# Properties predicted by machine learning for materials that may not exist (not simulated directly)

- ZrGa3Fe2 in Cmmm: ML-r²SCAN ε2^inter(0.75 eV) 44.8